crystal, symmetry, system, method, remark, result
PtAlZn (103), "P4/nmm, no. 129", -, an ML model of the study of adsorption in HSE06 (starting from r2SCAN+rVV10's structures), -, adsorption energy of S by HSE06 -1.31 eV
ScPd contact to 4H-SiC(0001), -, -, ML-r2SCAN with HSE06 band edges, this method failed a lab check, electron barrier 1.36 eV
Ti(0001) on AlF3(01−12), -, -, ML-r2SCAN+rVV10 with HSE06 band edges, -, electron barrier 2.94 eV
P0.65Zn0.35Ox glass, -, -, ML-r2SCAN+rVV10, a learned potential made the glass, formation energy -2.24 eV/atom
MgNi2Ga3, "Cmcm, no. 63", -, ML-DFT (PBEsol), -, shear modulus 53 GPa
Sr2Bi2O5, "P-62c, no. 190", -, ML-DFT (r2SCAN), -, bulk modulus 49.6 GPa
"amorphous SiO2/HfO2 with a mixed-oxide dipole layer (75% Lu, 25% Ga)", -, -, ML-DFT (r2SCAN), a learned potential made the glass; this method failed a lab check; the HfO2 is largely crystalline, threshold shift -0.171 V
Cs2SbF5, "P4/mmm, no. 123", -, ML-r2SCAN+U and HSE06, -, static dielectric constant 7.4
Y3GaO, "C2/m, no. 12", -, ML-r2SCAN+rVV10, -, plasma frequency 2.03 eV
Cr10Ni5Ge20Ir3Pt2, "R-3m, no. 166", "Ir and Ni on each other's sites, charge: 0", ML-DFT (r2SCAN), -, energy to exchange two nearby atoms 0.05 eV
KIrSbO6 (100), "P4_2nm, no. 102", -, ML-r2SCAN+U, -, surface energy 0.79 J/m²
CaRuPtGe2, "I-4m2, no. 119", -, ML-DFT (r2SCAN), -, formation energy -0.74 eV per atom